Surrogate-model predictions

compound  theory  remark  work of separation [J m-2]
cubic Ba2MgWO6(100) grown on cubic BaO(100)  ML-predicted r2SCAN+rVV10  -  2.71
Pm-3m HfRu(100) on I-4 Cu2ZnSnSe4(100)  ML-predicted r2SCAN+rVV10  this method failed a lab check: work of separation  2.74
orthorhombic Gd3NbO7(010) grown on tetragonal Si3Ge(110) [diamond structure (100)]  ML-predicted r2SCAN+rVV10  -  1.13
cubic TmAu(110) grown on hexagonal PbI2(0001) [4H polytype]  ML-predicted r2SCAN+rVV10  this method failed a lab check: work of separation  0.76
body-centered cubic Li(100) grown on cubic LaMg(100)  ML-predicted r2SCAN+rVV10  -  1.13
Chevrel-phase Mo3Te4(10-11) grown on cubic ZrN(100)  ML-predicted r2SCAN+rVV10  -  1.48
CuPd(110) on a scheelite-type CaMoO4(001) substrate  ML-predicted r2SCAN+rVV10  this method failed a lab check: a work of adhesion's change between two substrates  0.74
face-centered cubic Pb(110) grown on half-Heusler NbFeSb(110)  ML-predicted r2SCAN+rVV10  this method failed a lab check: work of separation  1.68
cubic LaPt2(111) grown on hexagonal close-packed Os(10-11)  ML-predicted r2SCAN+rVV10  -  3.97
TiSi2(001) (Cmcm) grown on orthorhombic AlInN2(010) [wurtzite (10-10)]  ML-predicted r2SCAN+rVV10  this method failed a lab check: work of separation  2.06
cubic YbHg(111) grown on trigonal SrSb2O6(11-20)  ML-predicted r2SCAN+rVV10  this method failed a lab check: work of separation  2.73
hexagonal Ru(10-10) grown on CsCl-type YAg(110)  ML-predicted r2SCAN+rVV10  -  3.74
M'-type GdTaO4(001) grown on cubic LaAlO3(100)  ML-predicted r2SCAN+rVV10  -  2.4
P63/mmc Tc(0001) on I4/mmm NbPd3(001)  ML-predicted r2SCAN+rVV10  -  5.12
P4/mmm FeNi(001) on Pnma ZrPtGe(101)  ML-predicted r2SCAN+rVV10  -  3.64
Im-3m Cs(110) on P63/mmc CuS(0001)  ML-predicted r2SCAN+rVV10  -  1.21